# Values estimated by a neural network for possibly hypothetical materials (not first-principles results)

compound & space group & theory & hole mass [m_e] \\
\hline
Ca$_2$NbWO$_6$ & #2 & ML-r²SCAN+U & 3.5 \\